Rough figures, taken from calculations and perturbed at random

compound; space group; system; method; remark; result
polar orthorhombic HfO2; Pca21; O vacancy beside Al in place of one Hf atom; approximate HSE06; -; ε(-1/-3) − E_V 4.94 eV
β-SiC; -; complex of H at an interstitial site and the N_C substitutional defect at nearest-neighbour separation; approximate HSE06; -; +2/0 charge-state transition energy above the VBM 1.75 eV
α-Al2O3; R-3c; complex of Ga substituting for Al and an O interstitial; approximate HSE06; -; transition level for 0/-2 relative to the VBM 3.21 eV
crystalline InGaZnO4, with Ga and Zn ordered in rows; -; Hf on In's site next to a vacancy of In; approximate HSE06; "the host may rearrange around Hf_In–v_In(+1); Hf_In–v_In can rearrange into a lower defect"; +1/-1 ionization level above the VBM 1.24 eV